# Approximate values from a learned model for known or invented materials (not simulated directly)

Calculations on Ga2Pd2Ag [Pmmn, orthorhombic] with ML-r²SCAN yield a bare Drude plasma energy of 6.42 eV. With ML-HSEsol, we obtain for BaAgGaP2 [I-4m2] a predicted lowest direct bandgap of 0.58 eV. Calculations on SmCoTe2O6Cl [P-1, triclinic] with ML-r²SCAN+U yield an energy separation to the next valence band of the same spin of 0.013 eV. Calculations on SnLaLi [P6_3mc, hexagonal] with ML-r²SCAN (remark: probably metallic, and in good metals electrons carry most of the heat) yield a minimum lattice thermal conductivity of 0.574 W m⁻¹ K⁻¹. Calculations on Rb3Mg4NpGeO10 [C2/m] with ML-r²SCAN shifted to the HSE06 gap yield a direct absorption onset at α = 1 μm⁻¹ of 3.90 eV. Calculations on AgPd4W [Pmmm, orthorhombic] with ML-r²SCAN yield a minimum plasma frequency of 3.78 eV. Calculations on hexagonal Zr(0001) on cubic ZnTe(110) with ML-r²SCAN+rVV10 yield an interface dipole Δ of 0.43 eV. Calculations on Ag3Ca4 [R-3m, rhombohedral] with ML-r²SCAN yield an absorptive part ε2 of the interband dielectric function averaged from 800 to 2500 nm of 31.9. With ML-r²SCAN with HSE06 band edges, we obtain for interstitial H in MgSn2O5 [Cmcm] (in the growth that favours it most) (remark: further charges may be stable) a formation energy E_f of the defect with charge 0 for a Fermi level at the top of the valence band of 1.25 eV. Calculations on PbMgCa8Se10 [P-1, triclinic] with ML-DD-r²SCANH with spin-orbit coupling yield a minimum direct energy gap less the fundamental gap with the dielectric-dependent hybrid DD-r²SCANH of 0.129 eV. With ML-r²SCAN+rVV10, we obtain for Ag2Cu2Sc2Sm2Te9 [P2_1/m, monoclinic] a K of 53 GPa. Calculations on InCoLa3S7 [P2_12_12_1, orthorhombic] with ML-r²SCAN yield a highest zone-centre LO frequency of 355 cm^-1.